Rough figures, taken from calculations and perturbed at random

| Formula | System | Theory | Remark | Result |
|---|---|---|---|---|
| bulk 2H-MoS2 | nearest-neighbor pair of a V_Mo vacancy and titanium at a molybdenum site | approximate HSE06 | Ti_Mo–v_Mo(-3) may not be converged | E(-2/-3) − E_VBM 0.97 eV |
| zircon-type HfSiO4 | nearest-neighbour configuration of P on the Si sublattice and P on the Si sublattice | approximate HSE06 | - | thermodynamic charge transition level (+2/0) from the valence band 5.05 eV |